All results below come from a machine-learned surrogate that estimates what the named method would give; none is a calculation or measurement. Some random noise has been added.

Evaluating the relaxed interfacial work of separation for Ru(0001) on Ta2C(01-12) (anti-CdI2 structure) with 7.7e14 Cl atoms per square centimetre between them (remark: this method has passed no lab check, and failed one on pairs that react) with surrogate r2SCAN+rVV10 gives 0.88 J/m2.
What does surrogate r2SCAN give for the segregation energy of As substituting for Si where Mo2C (ζ-Fe2N type) meets SiGe(001) (remark: an idealized interface)? -0.6 eV.
Method: surrogate HSE06; property: association energy (energy released on pairing, with all species neutral); structure: a complex of a single Pt interstitial and the Ni_i defect at nearest-neighbour separation in SiGe, ordered as zinc blende (the real alloy is random); value: about 0.7 eV.
In surrogate r2SCAN, the segregation energy per atom (most stable interface position minus a position inside the semiconductor) associated with an interstitial Au atom sitting between the SrSi (relaxed from COD 1538529) film and the Ge(001) surface (remark: an idealized interface) is about -3.28 eV.
For the Pd(111)/OsO2(110) (rutile structure) boundary decorated with 0.30 ML of Cl (remark: this method has passed no lab check, and failed one on pairs that react), the relaxed separation work expected from surrogate r2SCAN+rVV10 is 0.86 J/m2.
We report the surrogate HSE06 complex binding energy (sum of the two neutral formation energies minus that of the neutral pair) for a single In atom replacing B with a single Ag atom replacing B as its nearest neighbour in zinc-blende BAs as -0.32 eV.
Checked the surrogate HSE06 incremental binding energy (separate cluster and interstitial minus the combined complex, all neutral) for silicon containing the Ru_i defect attached to a vacancy whose nearest neighbours include three Bi and got about 1.60 eV.
Property: binding energy (energy released when two neutral defects form a neutral pair); system: Ti at an interstitial site next to a single Ta interstitial in orthorhombic Si2N2O; surrogate HSE06 value: 2.6 eV.
Note that the surrogate HSE06 defect binding energy (pair and separate parts all uncharged, positive means bound) for Mn at a site normally held by Ge and In occupying one Ge site on neighbouring sites in SiGe (F-43m) is about 0.09 eV.
In this work, the binding energy (energy released when two neutral defects form a neutral pair) for Cu occupying one W site directly beside the Pd_W substitutional defect in bulk 2H-WS2 at the surrogate HSE06 level is 0.6 eV.
